Calculated results with some random noise added

Compound, Space group, System, Theory, Result
monoclinic HfO2, -, complex formed by substitutional aluminum on the hafnium site and substitutional niobium on the hafnium site, approximate HSE06 hybrid DFT, E_c − ε(+1/0) 5.53 eV
ZrHfO4, "Pc, monoclinic", "complex formed by substitutional scandium on the hafnium site and substitutional titanium on the hafnium site, an ordered alloy", approximate HSE06 hybrid DFT, binding energy (energy released on pairing) for (Sc_Hf–Ti_Hf)^{×} from Sc_Hf^{×} + Ti_Hf^{×} 0.01 eV
rutile GeO2, "P42/mnm, tetragonal", "migration of the lithium interstitial, charge state +1", approximate r2SCAN meta-GGA, migration barrier along [0 0 1] 0.05 eV
GaN, -, complex formed by substitutional calcium on the gallium site and substitutional cadmium on the gallium site, approximate HSE06 hybrid DFT, binding energy (energy released on pairing) for neutral defects 0.27 eV
Si, -, complex formed by a substitutional gallium impurity and a lithium interstitial defect, approximate HSE06 hybrid DFT, binding energy (energy released on pairing) for neutral defects 1.57 eV
alpha-Al2O3, -, complex formed by substitutional yttrium on the aluminum site and the oxygen self-interstitial, approximate HSE06 hybrid DFT, ε(+2/+1) − E_v 0.33 eV